# Machine-learning estimates for materials that may not exist (not calculations)

When a Zn_Te center in ZnMg2Te3 [P2] (growth conditions most conducive to defect formation) is calculated with ML-r2SCAN+rVV10 with HSE06 band edges (remark: further charges may be stable), the ΔHf (EF = E_VBM + Eg/2) is 3.03 eV.

When a Sc_i center in NbScO4 [Pnc2] (growth conditions most conducive to defect formation) is calculated with ML-r2SCAN with HSE06 band edges (remark: further charges may be stable), the ΔHf (EF = E_VBM + Eg/2) is -0.76 eV.

We ran an ML model of the study of a defect (r2SCAN, against HSE06's band edges) on a Zn_i center in Al2SiO5 [P-1] (remark: further charges may be stable) and found that its defect formation energy at mid-gap under the most favorable growth conditions is 4.31 eV.

When a Ti_Ta center in TaGaIr2Nb2 [I-42d] (growth conditions most conducive to defect formation) is calculated with ML-r2SCAN with HSE06 band edges (remark: further charges may be stable), the ΔHf (EF = E_VBM + Eg/2) is 0.10 eV.

When an I_Te center in In6TeO12 [R-3] (growth conditions most conducive to defect formation) is calculated with ML-r2SCAN with HSE06 band edges (remark: further charges may be stable), the ΔHf (EF = E_VBM + Eg/2) is -0.17 eV.

When N on O's site in LaAlO3 [Cmcm] (in the growth that favours it most) is calculated with ML-r2SCAN with HSE06 band edges (remark: further charges may be stable), the ΔHf (EF = E_VBM + Eg/2) is 1.72 eV.

When an As_Sb center in Al2CaSb2 [P63/mmc] (growth conditions most conducive to defect formation) is calculated with ML-r2SCAN with HSE06 band edges (remark: further charges may be stable), the ΔHf (EF = E_VBM + Eg/2) is 0.10 eV.

When a V_Cd center in InCd2AgS4 [I-42m] (growth conditions most conducive to defect formation) is calculated with ML-r2SCAN+rVV10 with HSE06 band edges (remark: further charges may be stable), the ΔHf (EF = E_VBM + Eg/2) is 1.95 eV.

We ran ML-r2SCAN with HSE06 band edges on an I_N center in HfBaN2 [P4/nmm] (growth conditions most conducive to defect formation) (remark: further charges may be stable) and found that its ΔHf (EF = E_VBM + Eg/2) is 2.41 eV.

When a Co_Zn center in ZnP2S6 [C2/c] (growth conditions most conducive to defect formation) is calculated with ML-r2SCAN with HSE06 band edges (remark: further charges may be stable), the ΔHf (EF = E_VBM + Eg/2) is 0.15 eV.

When an Au_Mg center in ZnMgS2 [Pmc21] (growth conditions most conducive to defect formation) is calculated with ML-r2SCAN with HSE06 band edges (remark: further charges may be stable), the ΔHf (EF = E_VBM + Eg/2) is 0.84 eV.

When an Al_i center in In4GeS4 [Pa-3] is calculated with an ML model of the study of a defect (r2SCAN, against HSE06's band edges) (remark: further charges may be stable), the defect formation energy at mid-gap under the most favorable growth conditions is 0.81 eV.

We ran an ML model of the study of a defect (r2SCAN+rVV10, against HSE06's band edges) on interstitial H in Mg2Al8SiGeP12 [P-4] (remark: further charges may be stable) and found that its defect formation energy at mid-gap under the most favorable growth conditions is 1.50 eV.

When a Ti_i center in Ti3O3N2 [Cm] (growth conditions most conducive to defect formation) is calculated with ML-r2SCAN with HSE06 band edges (remark: further charges may be stable), the ΔHf (EF = E_VBM + Eg/2) is -1.06 eV.

When a Po_As center in Al5As3SeS2 [Pmc21] is calculated with an ML model of the study of a defect (r2SCAN+rVV10, against HSE06's band edges, with one trapped carrier's self-interaction removed) (remark: further charges may be stable), the defect formation energy at mid-gap under the most favorable growth conditions is 1.01 eV.

We ran an ML model of the study of a defect (r2SCAN+rVV10, against HSE06's band edges) on a K_Au center in Au32TeS15 [P-43m] (remark: further charges may be stable) and found that its defect formation energy at mid-gap under the most favorable growth conditions is 1.09 eV.

When vanadium replacing Ge in Sn3GeO5 [P21] is calculated with an ML model of the study of a defect (r2SCAN, against HSE06's band edges) (remark: further charges may be stable), the defect formation energy at mid-gap under the most favorable growth conditions is 0.37 eV.

When a H_i center in As2O5 [Fdd2] (growth conditions most conducive to defect formation) is calculated with ML-r2SCAN with HSE06 band edges (remark: further charges may be stable), the ΔHf (EF = E_VBM + Eg/2) is -0.02 eV.

We ran ML-r2SCAN+rVV10 with HSE06 band edges on a Zn_Ge center in GeSe2 [P21/c] (growth conditions most conducive to defect formation) (remark: further charges may be stable) and found that its ΔHf (EF = E_VBM + Eg/2) is 1.19 eV.

We ran an ML model of the study of a defect (r2SCAN+rVV10, against HSE06's band edges) on an As_Te center in Be2TeSe [R3m] (remark: further charges may be stable) and found that its defect formation energy at mid-gap under the most favorable growth conditions is -0.17 eV.

We ran an ML model of the study of a defect (r2SCAN+rVV10, against HSE06's band edges, with one trapped carrier's self-interaction removed) on a Te_Bi center in Bi2Sr4O [I4mm] (remark: further charges may be stable) and found that its defect formation energy at mid-gap under the most favorable growth conditions is -0.26 eV.

We ran ML-r2SCAN with HSE06 band edges on O vacancy in SnBiO3 [C2/m] (in the growth that favours it most) (remark: further charges may be stable) and found that its ΔHf (EF = E_VBM + Eg/2) is 0.75 eV.

We ran ML-r2SCAN with HSE06 band edges on a Br_O center in orthorhombic Bi2SiO5 [Cmc21] (growth conditions most conducive to defect formation) (remark: further charges may be stable) and found that its ΔHf (EF = E_VBM + Eg/2) is 2.79 eV.

We ran ML-r2SCAN with HSE06 band edges on La on Sr's site in SrSiP2 [Pna21] (in the growth that favours it most) (remark: further charges may be stable) and found that its ΔHf (EF = E_VBM + Eg/2) is 0.52 eV.